ML estimates for real and hypothetical materials (not simulated directly):

We ran ML-r2SCAN+U+rVV10 on MgFe2Bi3ClO10 (C2) and found that its predicted energy band gap is 1.4 eV.